Estimated by a model fitted to DFT

We ran estimated r²SCAN+rVV10 on C2/m Ti8Se3(001) on R-3m CdCl2(0001) (remark: this method failed a lab check: work of separation) and found that its work of separation is 1.04 J/m2.
We ran estimated r²SCAN+rVV10 on cubic TiPtSn (100) on top of cubic LiAlSi (110) and found that its work of separation is 2.09 J/m2.
When Fm-3m Ag(111) on Fm-3m CsF(100) is calculated with estimated r²SCAN+rVV10 (remark: this method failed a lab check: work of separation), the work of separation is 0.3 J/m2.
When NiAl (110) on rhombohedral MoB2-structured MoB$_{2}$ (10$\bar{1}$4) is calculated with estimated r²SCAN+rVV10 (remark: this method has passed no lab check, and failed one on pairs that react), the work of separation is 3.23 J/m2.
We ran estimated r²SCAN+rVV10 on hexagonal MoP (10$\bar{1}$1) on top of orthorhombic LaRh (111) and found that its work of separation is 2.72 J/m2.
When P-3m1 PtTe2(0001) on Imm2 Cu2SnTe3(010) is calculated with estimated r²SCAN+rVV10, the work of separation is 0.32 J/m2.
When rhombohedral Y$_{2}$C (0001) on top of tetragonal RuO$_{2}$ (100) is calculated with estimated r²SCAN+rVV10, the work of separation is 5.08 J/m2.
We ran estimated r²SCAN+rVV10 on I4/mmm WSi2(101) on Im-3m Fe(100) and found that its work of separation is 4.29 J/m2.
When Im-3m Li(110) on Pm-3m HoRh(111) is calculated with estimated r²SCAN+rVV10, the work of separation is 2.05 J/m2.
We ran estimated r²SCAN+rVV10 on F-43m NdPdBi(110) on P-4m2 Si3Ge(112) [diamond structure (110)] and found that its work of separation is 1.86 J/m2.
When trigonal IrGe$_{4}$ (0001) on top of hexagonal Mg (10$\bar{1}$1) is calculated with estimated r²SCAN+rVV10, the work of separation is 2.14 J/m2.
We ran estimated r²SCAN+rVV10 on cubic Lu$_{2}$Ti$_{2}$O$_{7}$ (100) on top of orthorhombic GeAsSe (001) and found that its work of separation is 0.31 J/m2.